- melt-quenched amorphous B<sub>0.41</sub>Ge<sub>0.3</sub>Ta<sub>0.29</sub>O<sub>1.94</sub>: ML-r2SCAN+rVV10 (remark: a learned potential made the glass) Young's modulus 55 GPa